Hf2TiRu2 (P-3, No. 147) was studied in ML-DFT (r2SCAN), where its plasma energy equals 3.02 eV.

Fe3Co4Si (P4/mmm) was studied in ML-DFT (r2SCAN), where its plasma energy equals 5.47 eV.

HoSc4Al3Ru (P6_3/mmc, No. 194) was studied in ML-DFT (r2SCAN), where its plasma energy equals 2.18 eV.

Ta3Co7 (I222, No. 23) was studied in ML-DFT (r2SCAN), where its plasma energy equals 2.10 eV.

Rh2Pt7 (P-31m, No. 162) was studied in ML-DFT (r2SCAN), where its plasma energy equals 6.84 eV.

Within ML-DFT (r2SCAN), LaAuZn2 (Cmcm, No. 63) is found to have a plasma energy of 3.90 eV.

Zr4TiCuC9 (Immm, No. 71) was studied in ML-r2SCAN, from the Fermi surface, where its average plasma frequency equals 3.44 eV.

Within ML-DFT (r2SCAN), Zr2CaZnSi (P4/mmm) is found to have a plasma energy of 2.61 eV.

Within ML-DFT (r2SCAN), Mn5Ag2Au (C2/c, No. 15) is found to have a plasma energy of 3.10 eV.

Within ML-DFT (r2SCAN), Hf6P2S (C2/m, No. 12) is found to have a plasma energy of 3.04 eV.

Sr2Pt4Pb3Au11 (Immm) was studied in ML-DFT (r2SCAN), where its plasma energy equals 3.57 eV.

Within ML-DFT (r2SCAN), Lu2ZnIr (Amm2, No. 38) is found to have a plasma energy of 4.13 eV.